## ML ZrNCl in contact with ZrSiS
ML-r2SCAN+rVV10 with HSE06 band edges results
remark: this method failed a lab check
n-SBH: 0.34 eV

## (111) Sr2CuVO6 surface (Fm-3m)
ML-DFT-r2SCAN results
E_surf: 1.13 J m⁻²

## Pb(001)/Ti-terminated 211 MAX-structured Ti2SnC(0001)
ML-r2SCAN+rVV10 results
remark: this method failed a lab check
work of separation: 2.67 J m⁻²

## Sc3Rh2Ag3 (P-62m)
ML-r2SCAN+rVV10 results
predicted E_gap: 0.00 eV

## Ti3CZn (Cmcm)
ML-DFT-r2SCAN results
formation enthalpy: -0.57 eV/atom

## NH4TiOF3 (Pma2)
ML-r2SCAN+rVV10 results
predicted E_gap: 3.39 eV

## Tl4HfSe4 (P-1)
ML-r2SCAN+rVV10 results
electron band mass: 0.66 m₀

## ML MoSSe (Se side down) in contact with Pb(110)
ML-r2SCAN+rVV10 results
ideal work of separation (unrelaxed): 0.42 J m⁻²

## GdMgScO4 (Pnma), Li on Gd's site
ML-DFT-HSE06 results
remark: further charges may be stable
(0/−) charge transition level above the VBM: 0.72 eV

## K3VSe4 (I-43m)
ML-r2SCAN+rVV10 results
remark: without LO-TO splitting
maximum zone-center phonon frequency (no LO-TO splitting): 369 cm-1

## a-SiO2/a-HfO2 interface with La–Te oxide interlayer (cation ratio 75:25)
ML-DFT-r2SCAN results
remark: a learned potential made the glass; this method failed a lab check; the HfO2 is largely crystalline
V_t shift: -0.617 V

## FeAs3(PO4)6 (R3)
ML-r2SCAN+U results
electron band mass: 16.6 m₀